Estimates from a network trained on simulations for real and hypothetical materials (not calculations)

ML-r2SCAN meta-GGA run on Pd19GaZnLa2Sr7 (Cmm2) finished: G = 30.1 GPa
ML-r2SCAN meta-GGA run on Mo4P3Te2 (R3m) finished: G = 46.0 GPa
ML-r2SCAN+rVV10 run on Ba21P4S14 (C2/m) finished: G = 19.1 GPa
ML-r2SCAN meta-GGA run on Bi4S2OF6 (I-43d) finished: G = 26.3 GPa
ML-r2SCAN meta-GGA run on Ge7SiF32 (I-43m) finished: G = 6.0 GPa
ML-r2SCAN meta-GGA run on Sc6ZnS4 (C2/m) finished: G = 49 GPa
ML-r2SCAN meta-GGA run on Ru2Ca3Ge4 (C2/m) finished: G = 40.7 GPa
ML-r2SCAN+rVV10 run on Ca2N (P-3m1) finished: G = 15.1 GPa